Output of a DFT surrogate for possibly hypothetical materials (not simulated directly).

Calculations on Y3IrSb3Si2 (P-62m) with ML-r²SCAN yield a plasma frequency of 3.51 eV.